# Machine-learning estimates for real and hypothetical materials

## VMgF<sub>6</sub> (P-1)
ML-r2SCAN+U results
formation energy: -3.35 eV/atom

## interface between Si<sub>0.9</sub>Y<sub>0.1</sub>O<sub>1.19</sub>N<sub>0.51</sub> and GaN
ML-r2SCAN with hybrid band edges results
remark: a learned potential made the glass; this method failed a lab check
conduction band discontinuity (Si<sub>0.9</sub>Y<sub>0.1</sub>O<sub>1.19</sub>N<sub>0.51</sub> minus GaN): 3.17 eV

## CuC10N4H4S4Cl2 (P-1)
ML-r2SCAN+rVV10 results
hole effective mass m<sub>p</sub>*: 6.3 m_0

## MgCs<sub>2</sub>O<sub>2</sub> (Ibam)
ML-r2SCAN meta-GGA results
CBM effective mass: 0.40 m_0

## Ni<sub>2</sub>Si (100) (Co2Si structure)/Pd (111) interface
ML-r2SCAN+rVV10 results
remark: this method failed a lab check
interfacial work of separation: 3.74 J m-2

## amorphous SiO2/HfO2 with an oxide layer of 75% Y and 25% P
ML-r2SCAN meta-GGA results
remark: a learned potential made the glass; this method failed a lab check; the HfO2 is largely crystalline
ΔVt: -0.345 V

## manganese aluminum germanide (P4/nmm), V<sub>Ge</sub><sup>0</sup> defect, Ge-rich limit
ML-r2SCAN meta-GGA results
formation energy E<sub>f</sub>: 2.05 eV

## a-Nb<sub>0.64</sub>Sn<sub>0.27</sub>Ga<sub>0.09</sub>O<sub>2.275</sub>
ML-r2SCAN+rVV10 results
remark: a learned potential made the glass
mass density ρ<sub>m</sub>: 4.89 g cm⁻³

## VS<sub>2</sub>/ML h-BN junction
ML-r2SCAN+rVV10 with HSE06 band edges results
remark: this method failed a lab check
n-type SBH: 3.99 eV

## niobium monoarsenide (P-6m2)
ML-r2SCAN meta-GGA results
formation energy: -0.79 eV/atom

## orthorhombic RuAs<sub>2</sub> (010) on top of rhombohedral LaAlO<sub>3</sub> (10-14)
ML-r2SCAN+rVV10 with HSE06 band edges results
VBO (RuAs<sub>2</sub> − LaAlO<sub>3</sub>): 2.50 eV

## EuCrO4 (Cmcm)
ML-r2SCAN meta-GGA results
formation energy: -2.57 eV/atom